{"compound": "Zn₃Cr₃CoAg₇F₂₅", "space_group": "No. 1", "method": "ML-HSE", "high-frequency relative permittivity": 2.78}
{"compound": "Mg₆SiO₈", "space_group": "No. 225", "method": "ML-r²SCAN", "high-frequency relative permittivity": 2.85}
{"compound": "NaInS₂ (sodium indium sulfide)", "space_group": "No. 122", "method": "ML-HSE", "high-frequency relative permittivity": 4.07}
{"compound": "Be₂B₂O₅", "space_group": "No. 33", "method": "ML-r²SCAN", "ε_elec from r2SCAN": 2.92}
{"compound": "CH₃CoK₃O₇As₂", "space_group": "No. 11", "method": "ML-HSE", "high-frequency relative permittivity": 2.63}
{"compound": "Tl₂CdSnS₄ (thallium cadmium tin sulfide)", "space_group": "No. 121", "method": "ML-r²SCAN", "ε_elec from r2SCAN": 7.23}
{"compound": "BGaSb₂", "space_group": "No. 2", "method": "ML-HSEsol", "high-frequency relative permittivity": 13.1}
{"compound": "GdBiFe2O6", "space_group": "Cc", "method": "ML-r²SCAN", "high-frequency relative permittivity": 6.43}
{"compound": "SrAlTaO₅ (strontium aluminum tantalum oxide)", "space_group": "No. 15", "method": "ML-r²SCAN", "high-frequency relative permittivity": 3.67}
{"compound": "Sc₂PoS₂", "space_group": "No. 71", "method": "ML-HSE", "high-frequency relative permittivity": 8.4}
{"compound": "Mn₂CoSbO₆", "space_group": "No. 14", "method": "ML-HSE", "high-frequency relative permittivity": 4.58}
{"compound": "GaAsO4", "space_group": "P212121", "method": "ML-r²SCAN", "high-frequency relative permittivity": 2.71}
{"compound": "SnHf2S5", "space_group": "C2/c", "method": "ML-HSE", "high-frequency relative permittivity": 8.2}
{"compound": "YPuSnO₅ (yttrium plutonium tin oxide)", "space_group": "No. 57", "method": "ML-r²SCAN", "high-frequency relative permittivity": 4.93}
{"compound": "ThSe₃ (thorium selenide)", "space_group": "No. 11", "method": "ML-HSE", "high-frequency relative permittivity": 6.27}
{"compound": "Ac₂MoO₅ (actinium molybdenum oxide)", "space_group": "No. 140", "method": "ML-r²SCAN", "ε_elec from r2SCAN": 5.05}
{"compound": "SbAsO₃", "space_group": "No. 42", "method": "ML-r²SCAN", "ε_elec from r2SCAN": 4.02}
{"compound": "Sr2Ge2W3O13", "space_group": "P-6m2", "method": "ML-HSE06, on the structure from r2SCAN+U", "high-frequency relative permittivity": 4.03}
{"compound": "Al₄SiTe₄", "space_group": "No. 82", "method": "ML-HSEsol", "high-frequency relative permittivity": 8.1}
{"compound": "KScGe₂O₆", "space_group": "No. 15", "method": "ML-HSE", "high-frequency relative permittivity": 3.11}
{"compound": "Cs₂TiGe₃Se₉", "space_group": "No. 2", "method": "ML-r²SCAN", "ε_elec from r2SCAN": 5.89}
{"compound": "GaOI", "space_group": "No. 198", "method": "ML-r2SCAN and r2SCAN+rVV10", "high-frequency relative permittivity": 4.59}
{"compound": "C8H20AlN3", "space_group": "P-1", "method": "ML-HSE", "high-frequency relative permittivity": 2.43}
{"compound": "PuTh₆TiO₁₆ (plutonium thorium titanium oxide)", "space_group": "No. 166", "method": "ML-r²SCAN", "ε_elec from r2SCAN": 4.97}